formula & symmetry & case & method & remark & result \\
\hline
Ba2 O3 Si1 Te1 & #11 & - & ML-r2SCAN+rVV10 & - & bulk modulus 48.1 GPa \\
amorphous SiO2–HfO2 dielectric stack incorporating a layer of V–Sn–O with cation fractions of 75% V and 25% Sn & - & - & ML-r2SCAN & a learned potential made the glass; this method failed a lab check; the HfO2 is largely crystalline & threshold shift -0.178 V \\
amorphous Co69Zn31 oxide & - & - & ML-r2SCAN+rVV10 & a learned potential made the glass & formation energy -1.57 eV/atom \\
Bi4TaO4(AsO4)3 & P-4 & (110) surface & ML-r2SCAN+rVV10 & - & surface energy 0.82 J/m2 \\
Ga6 La2 Ni1 & #223 & - & ML-r2SCAN & - & shear modulus 48.8 GPa \\
Sb & R-3m & dilute Te solute & ML-r2SCAN+rVV10 & - & heat of solution from its element -0.04 eV \\
potassium metathiosilicate & #12 & - & ML-r2SCAN & - & mean lattice thermal conductivity with one isotope of each element at 300 K by the Boltzmann equation in r2SCAN 0.82 W/(m K) \\
bilayer ScPSe4 & - & - & ML-r2SCAN+rVV10 & this method failed a lab check & work of separation 0.249 J/m² \\